Surrogate-model predictions

{"compound": "YGe(001) on an Y3Ge5(010) substrate", "method": "surrogate r²SCAN+rVV10", "work of separation per unit area [J m-2]": 1.66}